tetragonal Ba2SiO3Cl2 (I4/m) by ML-HSE => predicted bandgap 6.51 eV
monoclinic Rh(NAt3)3Cl3 (P21/m) by ML-HSE => predicted bandgap 1.52 eV